Predictions of a model fitted to DFT for possibly hypothetical materials.

| Compound | Symmetry | System | Functional | Remark | Result |
|---|---|---|---|---|---|
| ScMnNbCo4WO12 | P2_1/m, monoclinic | - | ML-r2SCAN+U | without LO-TO splitting | maximum zone-center phonon frequency (no LO-TO splitting) 827 cm-1 |
| Si8SnC | P321, trigonal | neutral Sn monovacancy (V_{Sn}), Sn-rich | ML-DFT-r2SCAN | - | defect formation enthalpy ΔHf 2.04 eV |
| a-SiO2/a-HfO2 heterostructure with a ternary oxide interlayer of 75 cation% Ga and 25 cation% Pm | - | - | ML-DFT-r2SCAN | a learned potential made the glass; this method failed a lab check; the HfO2 is largely crystalline | threshold-voltage change (ΔVTH) -0.101 V |
| Cs6Ti2O7 | R-3 | (11-20) surface | ML-r2SCAN+rVV10 | - | ionization potential (IP) 3.17 eV |